Estimates from a network trained on simulations for possibly hypothetical materials (not calculations)

We ran ML-r²SCAN on La9Ta21Al8Rh4 [C2/m] and found that its free-carrier plasma frequency is 2.0 eV.
When La$_{4}$Ga$_{2}$Ni$_{3}$PPt$_{5}$ [Pnma] is calculated with ML-r²SCAN, the free-carrier plasma frequency is 2.3 eV.
We ran ML-r²SCAN on Mn$_{2}$Cu$_{9}$Ni$_{2}$O$_{4}$ [R3m] and found that its free-carrier plasma frequency is 2.1 eV.
When RhAl$_{2}$Ga$_{3}$ [P4/mmm] is calculated with ML-r²SCAN, the free-carrier plasma frequency is 6.5 eV.
When Pd$_{4}$ZnAs [Pnma] is calculated with ML-r²SCAN, the free-carrier plasma frequency is 3.8 eV.
We ran ML-r²SCAN on Cr4PtRu [Cmmm] and found that its free-carrier plasma frequency is 3.3 eV.
We ran ML-r²SCAN on NiRhIr$_{3}$ [P2$_{1}$/m] and found that its free-carrier plasma frequency is 4.2 eV.
When Zr2MgFe5B2 [P4/mbm] is calculated with ML-r²SCAN, the free-carrier plasma frequency is 2.5 eV.
We ran ML-r²SCAN on Sc$_{4}$RuZn$_{3}$ [Pmmm] and found that its free-carrier plasma frequency is 4.0 eV.
We ran ML-r2SCAN+rVV10 on SnBiSb$_{2}$ [R$\bar{3}$m] and found that its free-carrier plasma frequency is 8.5 eV.
When Y$_{2}$Ni$_{2}$Al$_{3}$ [Cmcm] is calculated with ML-r²SCAN, the free-carrier plasma frequency is 3.0 eV.
When ZrTaGa [P$\bar{1}$] is calculated with ML-r²SCAN, the free-carrier plasma frequency is 3.1 eV.
When Hf$_{8}$Sc$_{3}$Bi$_{3}$Sb$_{3}$ [Ibam] is calculated with ML-r²SCAN, the free-carrier plasma frequency is 2.3 eV.
When Ba2DyRh4Sn [R-3m] is calculated with ML-r²SCAN, the free-carrier plasma frequency is 3.1 eV.
We ran ML-r²SCAN on In2Ni3Pd3 [P4/nmm] and found that its free-carrier plasma frequency is 4.0 eV.
We ran ML-r2SCAN, from the Fermi surface on AgIr$_{3}$ [P321] and found that its direction-averaged plasma frequency is 5.6 eV.